Output of a DFT surrogate for real and hypothetical materials (not first-principles results)

ML-HSE run on Na3LaMn3O3(AsO4)3 (space group P63/m) finished: estimated band gap = 3.03 eV
ML-HSE06+SOC run on AlAs/AlAs0.1875P0.8125 on InAs(001) (remark: this method failed a lab check) finished: conduction-band edge of AlAs₀.₁₈₇₅P₀.₈₁₂₅ above that of AlAs = -0.26 eV
ML-r²SCAN run on CoPd3Si8 (space group Cm), neutral Pd vacancy, Pd-rich finished: energy of formation = 2.16 eV
ML-HSE06+SOC run on interface of InP₀.₁₈₇₅As₀.₈₁₂₅ with Mg₀.₅Hg₀.₅Se on InP(001) (remark: this method failed a lab check) finished: valence-band edge of InAs₀.₈₁₂₅P₀.₁₈₇₅ above that of Hg₀.₅Mg₀.₅Se = 0.78 eV
ML-r²SCAN run on Ag₂UO₄ (silver uranium oxide) (space group No. 65) finished: hole mass = 1.74 mₑ
ML-r2SCAN+rVV10 run on Fd3̄m PrPt₂(100)/I4/mcm Zr₂Si(101) junction (remark: this method failed a lab check) finished: ideal work of separation (W_sep) = 3.38 J m⁻²
ML-r2SCAN+rVV10 with HSE06 band edges run on P6₃/mmc Hf(0001)/I4̄2d CuBS₂(103) interface (remark: this method failed a lab check) finished: φ_Bn = 1.26 eV
ML-r²SCAN run on BH₆K₂LiN₄ (space group No. 1) finished: m_e* = 0.54 mₑ
ML-r²SCAN run on amorphous 26.6Al₂O₃·41.8MgO·31.6SiO₂ (remark: a learned potential made the glass) finished: ΔE_f = -3.00 eV per atom
ML-r²SCAN run on LuHf₃C₄ (lutetium hafnium carbide) (space group No. 65) finished: ρ(300 K) = 10.9 μΩ cm
ML-r²SCAN run on Nb (space group No. 191), Au in dilute solid solution finished: ΔH_sol (elemental solute reference) = -0.66 eV
ML-HSE run on Cu21Ge3Si3O12(PO4)5 (space group P1) finished: estimated band gap = 1.40 eV
ML-r2SCAN+rVV10 with HSE06 band edges run on F-43m CdSe(110) on P-4m2 CdZnTe2(100) [zincblende (110)], fit 2 finished: valence-band edge of CdSe above that of CdZnTe₂ = -0.69 eV
ML-r2SCAN+rVV10 with HSE06 band edges run on Pnma ZrPtGe(100) on P-3m1 SnS2(0001) (remark: this method failed a lab check) finished: φ_Bn = 0.45 eV
ML-r²SCAN run on Hf₇AuBi₂Sb₂ (hafnium gold bismuth antimonide) (space group No. 139) finished: intraband plasma frequency = 3.13 eV
ML-r2SCAN+rVV10 with HSE06 band edges run on monolayer BiOBr on Cu3Au(111) (remark: this method failed a lab check) finished: φ_Bn = -0.33 eV